Machine-learning estimates, not calculations

| crystal | theory | remark | W_sep [J/m²] |
|---|---|---|---|
| TiIr3 (110) on top of Si (110) | estimated r2SCAN+rVV10 | this method failed a lab check: work of separation | 5.04 |
| Ta (110) on top of CuCrO2 (1-102) | estimated r2SCAN+rVV10 | this method failed a lab check: work of separation | 2.99 |